Compound, Space group, Functional, Result
Sr₃Th intermetallic, No. 194, ML-r2SCAN meta-GGA, bulk modulus 16.3 GPa
SrPb₄O₅ (strontium lead oxide), No. 85, ML-HSEsol, total (electronic + ionic) dielectric constant 11.6